# Values estimated by a neural network for materials that may not exist (not first-principles results)

[ML-HSE] amorphous 53.8SiO2-17Y2O3-29.2SrO (mol%) (remark: a learned potential made the glass): predicted gap with tail states = 5.48 eV
[ML-r²SCAN] tantalum gallium carbide (Ta4GaC2) (Cmcm): predicted band gap = 0.00 eV
[ML-r²SCAN] Nb-Cr-Ru compound Nb3Cr2Ru (P4/mmm): shear modulus = 78 GPa
[ML-r²SCAN] Ti (P63/mmc), isolated Nb impurity: heat of solution from its element = 0.39 eV
[an ML model of the study of adsorption in HSE06 (starting from r2SCAN's structures)] mercury cadmium telluride (Hg2CdTe3) (Imm2), (011) surface plane: adsorption energy of H by HSE06 = 1.10 eV
[ML-r²SCAN] Cu10Zn10Y4Ca6Sr5 (P4mm): plasma frequency = 3.45 eV
[ML-HSE] K3ICl2 (P-3m1): predicted band gap = 4.95 eV
[ML-r2SCAN with hybrid band edges] Sc0.9Lu0.1O1.5/InSb heterojunction (remark: a learned potential made the glass; this method failed a lab check): electron barrier = 3.22 eV